## cubic Au(111) contact on tetragonal BPO<sub>4</sub>(100)
ML-r2SCAN+rVV10 with HSE06 band edges results
remark: this method failed a lab check
n-type barrier height: 2.35 eV

## P6/mmm YSi2(10-11) on F-43m BeS(110)
ML-r2SCAN+rVV10 with HSE06 band edges results
remark: this method failed a lab check
n-type barrier height: 1.54 eV

## cubic Ta(110) contact on orthorhombic CaZrO<sub>3</sub>(010)
ML-r2SCAN+rVV10 with HSE06 band edges results
remark: this method failed a lab check
n-type barrier height: 1.48 eV

## hexagonal Mg(0001) contact on tetragonal AgAlSe<sub>2</sub>(101)
ML-r2SCAN+rVV10 with HSE06 band edges results
remark: this method failed a lab check
n-type barrier height: 0.58 eV